Neural-network predictions for possibly hypothetical materials.

When Dy3LuO6 in Ia-3 is calculated with ML-r²SCAN, the electronic permittivity is 3.81.

When the TiIr/AlSb(001) interface is calculated with ML-r²SCAN, the interface energy is 0.64 J/m².

We ran ML-r²SCAN+U on LaMnO4 in P2_1/c, no. 14 and found that its shear modulus is 42.0 GPa.

We ran ML-HSE06+SOC on the InAs–In0.1875Al0.3125Ga0.5Sb heterointerface on a (001) In0.8125Al0.1875As substrate (remark: this method failed a lab check) and found that its hole barrier from the first layer into the second is -0.61 eV.

We ran ML-r²SCAN on the (102) surface of Ag2Ca17S18 in P-4m2 and found that its surface energy is 0.55 J/m2.

When cubic CsPbBr3(100) covered by TaN(10-10) [P-62m] is calculated with ML-r²SCAN+rVV10 (remark: this method failed a lab check), the work of separation is 1.64 J/m².

We ran ML-HSE on Bi on the Ga site in ZnGa2O4 in Fd-3m, no. 227 (remark: further charges may be stable) and found that its transition level above valence band (+1/0) is 2.43 eV.

We ran ML-r²SCAN on a neutral N monovacancy in C11H15N3O3S in P-1, no. 2 (N-rich chemical potentials) and found that its formation energy is 1.45 eV.

When Be3W/a-ZrO2 is calculated with ML-r²SCAN (remark: a learned potential made the glass; this method failed a lab check), the effective work function is 3.82 eV.

We ran ML-HSE06+SOC on the GaAs0.9375P0.0625–GaAs0.875Sb0.125 heterointerface on a (110) GaAs0.375P0.625 substrate (remark: this method failed a lab check) and found that its hole barrier from the first layer into the second is -0.29 eV.

When CaHf3V4 in Immm, no. 71 is calculated with ML-r²SCAN, quasi-harmonic to first order, the mean linear thermal expansion at 300 K by r2SCAN is 9.8 10⁻⁶/K.

We ran ML-r²SCAN on ScMn4Al3 in P4/mmm, no. 123 and found that its predicted band gap is 0.00 eV.